- Mn4FeNi4Ge2O17 (P2_1/m): ML-r2SCAN+U enthalpy of formation -1.70 eV per atom